Machine-learning estimates, not calculations

We ran surrogate r2SCAN+rVV10 on P63/mmc Lu(10-11) on Pbam Y4C5(100) and found that its work of separation is 2.36 J/m².